Machine-learning estimates, not calculations

Formula & Method & Remark & Interfacial work of separation [J m-2] \\
\hline
Pt$_{5}$Se$_{4}$(001) (P2$_{1}$/c) on HfH$_{2}$(112) (I4/mmm) & estimated r2SCAN+rVV10 & - & 2.16 \\
CuAu$_{3}$(100) (Pm$\bar{3}$m) on InP(110) (F$\bar{4}$3m) & estimated r2SCAN+rVV10 & this method failed a lab check: work of separation & 1.75 \\
Pm-3m TiIr3(111) on F-43m GaN(111)A & estimated r2SCAN+rVV10 & this method failed a lab check: work of separation & 4.24 \\
Nb$_{2}$AlC(0001) (P6$_{3}$/mmc) on Sn(101) (I4$_{1}$/amd) & estimated r2SCAN+rVV10 & - & 3.38 \\
Cu$_{15}$Si$_{4}$(100) (I$\bar{4}$3d) on Ca$_{3}$BiN(100) (Pm$\bar{3}$m) & estimated r2SCAN+rVV10 & this method failed a lab check: work of separation & 1.71 \\
CuAl$_{2}$(101) (I4/mcm) on CaSnF$_{6}$(01$\bar{1}$2) (R$\bar{3}$) & estimated r2SCAN+rVV10 & this method failed a lab check: work of separation & 0.61 \\
Ca$_{2}$Ge(001) (Pnma) on Sr$_{2}$SnS$_{4}$(010) (Ama2) & estimated r2SCAN+rVV10 & - & 1.31 \\
Fm-3m Ir(100) on Pnma PdGe(111) & estimated r2SCAN+rVV10 & - & 4.11 \\
R-3m MoB2(01-12) on Im-3m V(110) & estimated r2SCAN+rVV10 & - & 5.52 \\
Sr(001) on B-terminated VB$_{2}$(0001) & estimated r2SCAN+rVV10 & this method has passed no lab check, and failed one on pairs that react & 2.61 \\
ZrB$_{2}$(11$\bar{2}$0) (P6/mmm) on In(001) (I4/mmm) & estimated r2SCAN+rVV10 & - & 2.02 \\
ZrSi$_{2}$(021) (Cmcm) on TaO$_{2}$(100) (P4$_{2}$/mnm) & estimated r2SCAN+rVV10 & - & 1.4 \\
P-3m1 PdTe2(0001) on Pnma Sr3SiO(100) & estimated r2SCAN+rVV10 & this method failed a lab check: work of separation & 1.39 \\
Pd(111) on CaZrO3(001) (orthorhombic perovskite structure) & estimated r2SCAN+rVV10 & this method failed a lab check: a work of adhesion's change between two substrates & 1.36 \\
ThRh$_{3}$(100) (Pm$\bar{3}$m) on CaSe(100) (Fm$\bar{3}$m) & estimated r2SCAN+rVV10 & this method failed a lab check: work of separation & 2.07 \\
TiSi$_{2}$(001) (Cmcm) on NiTe$_{2}$(0001) (P$\bar{3}$m1) & estimated r2SCAN+rVV10 & - & 1.05 \\
YB$_{4}$(001) (P4/mbm) on ScNi$_{2}$(100) (Fd$\bar{3}$m) & estimated r2SCAN+rVV10 & - & 5.32 \\
Pm-3m TbZn(100) on Cmcm HfGe2(010) & estimated r2SCAN+rVV10 & - & 2.96 \\
Fm-3m Ir(111) on Fm-3m Co(100) & estimated r2SCAN+rVV10 & - & 4.91 \\
Fddd TiSi2(111) on Pm-3m LaMg(110) & estimated r2SCAN+rVV10 & - & 2.46 \\
V$_{3}$B$_{4}$(110) (Immm) on V(100) (Im$\bar{3}$m) & estimated r2SCAN+rVV10 & - & 5.1 \\
NdHg(100) (Pm$\bar{3}$m) on AlTi$_{4}$N$_{3}$(0001) (P6$_{3}$/mmc) & estimated r2SCAN+rVV10 & - & 3.02 \\
CaMg$_{2}$N$_{2}$(10$\bar{1}$1) (P$\bar{3}$m1) on ZnO$_{2}$H$_{2}$(101) (P2$_{1}$2$_{1}$2$_{1}$) & estimated r2SCAN+rVV10 & - & 0.84 \\
Ga$_{2}$O$_{3}$(100) (C2/m) on AlGaAs$_{2}$(100) (P$\bar{4}$m2) [zincblende (110)] & estimated r2SCAN+rVV10 & - & 0.63 \\
Pm-3n V3Sn(100) on R-3m BaGeF6(10-10) & estimated r2SCAN+rVV10 & this method failed a lab check: work of separation & 0.87 \\
Sb$_{2}$Te$_{3}$(0001) (R$\bar{3}$m) on SiC(110) (F$\bar{4}$3m) & estimated r2SCAN+rVV10 & - & 0.7 \\
TiAl(101) (P4/mmm) on Ta(100) (Im$\bar{3}$m) & estimated r2SCAN+rVV10 & - & 3.62 \\
HfTe$_{5}$(010) (Cmcm) on Os(0001) (P6$_{3}$/mmc) & estimated r2SCAN+rVV10 & - & 1.34 \\
Sr$_{4}$As$_{2}$O(001) (I4/mmm) on BaO(100) (Fm$\bar{3}$m) & estimated r2SCAN+rVV10 & - & 0.67 \\
CuGaSe$_{2}$(101) (I$\bar{4}$2d) on GeO$_{2}$(101) (P4$_{2}$/mnm) & estimated r2SCAN+rVV10 & - & 0.51 \\
TiSi$_{2}$(010) (Fddd) on Co(10$\bar{1}$0) (P6$_{3}$/mmc) & estimated r2SCAN+rVV10 & - & 4.31 \\
Bi$_{2}$Al$_{4}$O$_{9}$(010) (Pbam) on CaNb$_{2}$O$_{6}$(100) (Pbcn) & estimated r2SCAN+rVV10 & - & 0.83 \\